Estimates from a network trained on simulations for possibly hypothetical materials (not simulated directly).

| crystal | space group | theory | plasma energy [eV] |
|---|---|---|---|
| tetragonal Pd9Cu2Ga | P4/mmm, #123 | ML-r2SCAN | 5.01 |
| LaCo6Ge | R-3m | ML-r2SCAN | 3.15 |